Estimates, from a fitted model

For each compound: ML-estimated volume modulus [GPa]; ML-estimated melting point [kelvin]
Nb$_{0.97}$Ta$_{0.03}$S$_2$ 56, 1591
Lu2C 80, 2133
CePPt 110, 1856
MgP2Ge 71, 1318
H2 Mn1 O5 Se1 38, 722
Fe$_{0.9}$SiPd$_{0.1}$ 190, 1457
Zr$_3$NbAl$_{7.97}$Ga$_{0.03}$ 120, 1943
FI 12, 352
LaRh$_5$ 160, 1994
thulium palladium silicide TmPd₂Si₂ 150, 1822
CoZr4Pt5 190, 1924
Bi$_{0.07}$Sb$_{1.93}$S$_3$ 29, 832
Pr$_2$Ti$_2$O$_7$ (praseodymium dititanate) [Fd$\bar{3}$m] 180, 2024
YbBiO$_3$ 100, 1882
C$_2$Ag$_2$ 73, 1022
TbPRh 140, 1968
HfNiO 200, 2075
Ti$_3$Sn$_{0.67}$Ge$_{0.33}$C$_2$ 170, 2365
Nb$_2$FeCo$_8$C$_2$ 230, 1519
CsMn$_2$O$_4$ 69, 1520
TiGeO$_3$ 33, 1183
EuMoO$_4$ (europium(II) molybdate) 90, 1666
CrAs$_2$NO$_5$ 39, 1015
Br$_5$Li$_3$Rb$_2$ 18, 807
BClEu2N2 56, 1513
NiH2MoO5 61, 1012
ScB$_2$Ru$_2$ 220, 2073
Co3CuH4Br2O6 50, 902
Ir3Pb2S2 110, 1307
Ba$_2$O [Pn$\bar{3}$m] 16, 1227
Mo$_2$O 270, 1889
Nb$_2$C (niobium hemicarbide) 240, 2846